Learned estimates of DFT results.

Ba₂Zn₄GeSi₃ in P4̄m2, no. 115 by ML-r2SCAN => imaginary part of the interband dielectric function at 1.25 eV 9.8